crystal	space group	case	theory	remark	result
Pd₄InAl	No. 11	-	ML-r²SCAN+rVV10	-	bulk modulus 161 GPa
amorphous SiO2/HfO2 with an oxide layer of 50% Po and 50% Zr, at 3.6×10¹⁴ cations/cm²	-	-	ML-r2SCAN	a learned potential made the glass; this method failed a lab check; the HfO2 is largely crystalline	threshold shift -0.679 V
Ba₂Cu₂O₃	No. 12	-	ML-r2SCAN	-	electronic permittivity by r2SCAN 4.02
Cu2AlSe3	Imm2	-	ML-r²SCAN+rVV10	-	plasma frequency 2.80 eV
BeZnAg₆Ge₃S₁₁	No. 5	-	ML-HSE06	-	predicted band gap 2.09 eV
Pt(111) on TiO2(110) (rutile structure)	-	-	ML-r²SCAN+rVV10	this method failed a lab check	work of separation 0.93 J/m²
Li₃Cu₂Ag₃OsO₉	No. 2	-	ML-HSE06	-	predicted band gap 0.63 eV
FeMoO₄ (iron(II) molybdate)	No. 62	-	ML-HSE06	-	electronic permittivity 4.06
RuAl(110)/Ta₂O₅(111) interface	-	-	ML-r²SCAN+rVV10 with HSE06 band edges	-	electron barrier 1.11 eV
LaVO₄(001) (P2₁/c) on top of ScNiSb(110) (F4̄3m), lattice match 3	-	-	ML-r²SCAN+rVV10 with HSE06 band edges	-	valence offset (film less substrate) -4.44 eV
RaSiO₃	No. 194	-	ML-r2SCAN	-	mean electron mass 0.39 electron masses
Si(111) with a Pd₂Ge overlayer	-	-	ML-r2SCAN	-	interface energy 0.30 J/m²
Rb₂AlB₁₅Se₁₉	No. 83	-	ML-r2SCAN	-	static permittivity 6.54
Cu₂VO₃(PO₄)	No. 8	at 300 K	ML-r²SCAN+U	-	isotopically pure lattice thermal conductivity 1.79 W/(m K)
BP(001) with a TaGe₂ overlayer	-	-	ML-r2SCAN	-	interface energy 1.62 J/m²
AgHg₂AlS₄	No. 121	Y_Hg center	ML-HSE06	further charges may be stable	transition level above valence band (+1/0) 1.55 eV
a-Se₀.₈₈Cd₀.₀₇Al₀.₀₅	-	-	ML-r²SCAN+D3	a learned potential made the glass	predicted gap without tail states 1.43 eV
CsScCdTeF₁₁	No. 2	neutral V_Cd center, Cd-rich	ML-r2SCAN	-	defect formation energy 3.80 eV
a-Se₀.₆₄S₀.₂₁As₀.₁₁Ge₀.₀₄	-	-	ML-r²SCAN+D3	a learned potential made the glass	formation energy 0.03 eV/atom
InGa₃P₄	No. 121	(In_Ga + Ga_In) defect complex, charge: 0	ML-r2SCAN	-	energy to exchange two nearby atoms 0.00 eV
a-Se₀.₅₈S₀.₂₅Ge₀.₁₇	-	-	an ML model of a learned potential	-	density 3.47 g/cm³
Al₁₅CrGe₅Mo₃	No. 10	-	ML-r2SCAN	-	plasma frequency 2.00 eV
a-Ga₀.₄₅Zn₀.₃₄Al₀.₁₄Zr₀.₀₇Ox	-	-	ML-r2SCAN	a learned potential made the glass	static dielectric constant 12.2
Sc₂GeO₅	No. 15	F_O center	an ML model of the study of a defect (r²SCAN, against HSE06's band edges)	further charges may be stable	defect's formation energy in mid-gap, under the growth that favours it 0.38 eV